None of the values below was calculated or measured; each is a machine-learned estimate of what the named method would yield. Some random noise has been added.

Turning to LaGa2 (relaxed from COD 8101139) on Si(110) with beryllium on the Si sublattice at the interface (remark: an idealized interface), the ML-estimated DFT (r2SCAN) dopant segregation energy (best interface site relative to the semiconductor interior, negative if the interface is preferred) amounts to about -1.68 eV.
Result for the zirconium interstitial attached to a single As4V defect in diamond cubic silicon (No. 227), ML-estimated hybrid DFT (HSE06) level, sequential binding energy (energy with which the preformed neutral cluster holds one further neutral interstitial): 1.6 eV.
In the case of tungsten at an interstitial site at the interface of Nb3Ir (relaxed from COD 4124664) on Si(111) (remark: an idealized interface), the segregation energy from ML-estimated DFT (r2SCAN) is -2.6 eV.
For tungsten on a lattice site complexed with selenium on a lattice site in Si, ML-estimated hybrid DFT (HSE06) gives the binding energy (positive if they attract) (between neutral defects) as 1.59 eV.
